Estimated by a model fitted to DFT

| Formula | Space group | System | Method | Remark | Result |
|---|---|---|---|---|---|
| polar orthorhombic HfO2 | Pca21 | first-neighbour pair formed by the In_Hf substitutional defect and substitutional Al on the Hf site | ML-predicted HSE06 | shallow levels aren't counted | location of ε(0/-2) above the valence band edge 1.44 eV |
| α-Al2O3 | - | single Li atom replacing Al paired with the Ca_Al substitutional defect at nearest-neighbour distance | ML-HSE06 | shallow levels aren't counted | ε(-1/-2) above the valence band maximum 2 eV |